* Ba2LaCl7 (Immm): ML-PBE0 estimated VBM–CBM gap 6.40 eV
* BeIn2Si2O8 (I41/acd): ML-r2SCAN estimated VBM–CBM gap 3.69 eV
* amorphous Si81H19 at 2.238 g/cm³: ML-r2SCAN (remark: a learned potential made the glass) static dielectric constant ε0 14.7
* Pb(111) bonded to Co-ended CoSi(111): ML-r²SCAN+rVV10 (remark: this method failed a lab check) ideal work of separation (W_sep) 1.66 J m-2
* AuIn2(111)–1L-GaS interface: ML-r²SCAN+rVV10 with HSE06 band edges (remark: this method failed a lab check) n-type barrier height 0.60 eV
* NaCd2InS4 (I-42m), substitutional tin on the indium site: ML-HSE06 (remark: further charges may be stable) (0/+) thermodynamic transition level above the valence band edge 2.29 eV
* hexagonal TaS2(0001) deposited on trigonal TiTe2(0001): ML-r²SCAN+rVV10 (remark: this method failed a lab check) separation work 0.36 J m-2
* Pt(111) bonded to anatase-type TiO2(101): ML-r²SCAN+rVV10 with HSE06 band edges n-type barrier height 0.58 eV